Properties predicted by machine learning for known or invented materials

[ML-r2SCAN] monoclinic Zr₈Si₃Sn₄Ge (space group P2₁/m, #11): absorption cross section per unit volume of a small sphere in water from 700 to 1350 nm = 5.4 μm²/μm³
[ML-r2SCAN] orthorhombic Y₂Zn₃Sn (space group Pmm2, #25): absorption cross section per unit volume of a small sphere in water from 700 to 1350 nm = 7.2 μm²/μm³